hercynite (FeAl2O4), O vacancy by ML-DD-RSH-CAM (remark: further charges may be stable) → donor level (1+/0) above Ev 2.82 eV